Estimates, from a fitted model

Columns: ML-estimated lattice thermal conductivity [W m⁻¹ K⁻¹]; ML-estimated modulus of rigidity [GPa]; ML-estimated enthalpy of formation from the elements [eV/atom]
Ce0.819Fe4La0.091Sb11.97 = 1.5 59 -0.23
TaNiS5 (Cmcm) = 6.9 26.4 -0.70
Al2CdS = 2.6 27.7 -0.40
CuBiIr = 2.2 41.1 0.06
Nb0.86Co0.25Ni0.75Sb = 3.4 63 -0.38
S2Te2N = 1.4 12.0 0.22
Tm5Ga2Sb6 = 2.5 36.6 -0.9
Ba0.92Fe4Si3.01Sb9.03 = 2.3 55 -0.24